Approximate values from a learned model for possibly hypothetical materials (not calculations):

formula  space group  method  combined IR intensity of all vibrational modes [km/mol]
CuScCaTe2S  Cmcm  ML-r²SCAN+rVV10 and r²SCAN  2676
TaNaO2  P-3m1  ML-DFT (r2SCAN)  1499
BaBi2O6  P63/mcm  ML-DFT (r2SCAN)  5375
CeNaS2  R-3m  ML-DFT (r2SCAN)  1661
H3OSrCl3  Pnma  ML-r²SCAN+rVV10 and r²SCAN  7163
KC2AsH6O2  C2/c  ML-DFT (r2SCAN)  2006
Hf6Lu2Tb4Se6O15  I-42d  ML-r²SCAN+U and HSE06  25964
BaAg2MgF8  P-1  ML-r²SCAN and HSE06  2757